None of the values below was calculated or measured; each is a machine-learned estimate of what the named method would yield. Some random noise has been added.

For a system consisting of Bi substituting for S paired with Fe at a site normally held by W at nearest-neighbour distance in bulk 2H-WS2, the ML-HSE06 neutral complex binding energy is about 0.7 eV.
In the case of the N_O substitutional defect in the first coordination shell of one S atom in place of a host O atom in bixbyite In2O3, the binding energy (separated minus paired, all defects neutral) from ML-HSE06 is 0.10 eV.
Using ML-HSE06, we find that the binding energy (cost of moving the two defects far apart, all species neutral) for the O vacancy immediately neighbouring one P atom in place of a host O atom in litharge-type SnO is 1.4 eV.
For a system consisting of the O monovacancy next to Al at an interstitial site in Si2N2O (Cmc21), the ML-HSE06 binding energy (cost of moving the two defects far apart, all species neutral) is 2.9 eV.
Property: pair dissociation energy (energy needed to split the neutral pair into isolated neutral defects); system: the N interstitial directly beside N at an interstitial site in θ-Al2O3; ML-HSE06 value: 3.91 eV.
Evaluating the binding energy (drop in energy from two distant neutral defects to one neutral pair) for the nearest-neighbour configuration of a single Zr interstitial and substitutional Al on the B site in BAs (F-43m) with ML-HSE06 gives 0.5 eV.
Our ML-HSE06 estimate of the binding energy (cost of moving the two defects far apart, all species neutral) for an interstitial F atom with a single Ag interstitial as its nearest neighbour in Cu2O (Pn-3m) is 1.7 eV.
The ML-HSE06 number for the pair dissociation energy (energy needed to split the neutral pair into isolated neutral defects) of a single As atom replacing O adjacent to As substituting for Ti in anatase TiO2 is 2.39 eV.
The value we adopt for the ML-HSE06 pair dissociation energy (energy needed to split the neutral pair into isolated neutral defects) of substitutional W on the Sn site paired with F occupying one O site at nearest-neighbour distance in rutile SnO2 is 1.5 eV.
As for the 1NN complex of H at an interstitial site with O at an interstitial site in Sc2O3 (remark: all defects neutral), the pair binding energy with ML-HSE06 comes out at 3.5 eV.
For the Bi_Se substitutional defect and one N atom in place of a host Se atom side by side in bulk 2H-WSe2, the ML-HSE06 neutral complex binding energy is 0.58 eV.
Evaluating the binding energy (cost of moving the two defects far apart, all species neutral) for Y substituting for Ti adjacent to an interstitial Cr atom in TiO2 (P42/mnm) with ML-HSE06 gives about 3.69 eV.
The ML-HSE06 result for the defect-pair binding energy (all species neutral, positive for attraction) of a vacancy left by a missing O atom next to Be at a site normally held by Si in zircon, ZrSiO4 is 6.1 eV.
